ML estimates for real and hypothetical materials:

ML-r²SCAN gives AuGa2/CdTe(110) an interface energy of 0.56 J/m². ML-r²SCAN gives PtAl2/H-terminated diamond(110) an interface energy of 0.64 J/m².